formula  method  specific interface energy γ$_i$ [J m-2]
ScAs/InAlAs$_2$(110) metal-semiconductor junction  ML-r2SCAN  0.79
ReO$_3$/ZnS(110) metal-semiconductor junction  ML-r2SCAN  -0.05
V$_3$Si/diamond(111) metal-semiconductor junction  ML-r2SCAN  3.06
CaAu$_5$/InGaAs$_2$(110) metal-semiconductor junction  ML-r2SCAN  0.20
RhSn$_2$/Si(001) metal-semiconductor junction, with segregated In  ML-r2SCAN  0.75
Hf$_5$Si$_3$/Si(001) metal-semiconductor junction, with segregated P  ML-r2SCAN  0.80
YIr$_2$/CdSe(10$\bar{1}$0) metal-semiconductor junction  ML-r2SCAN  0.07
MoPt$_2$Si$_3$/AlAs(001) metal-semiconductor junction  ML-r2SCAN  0.81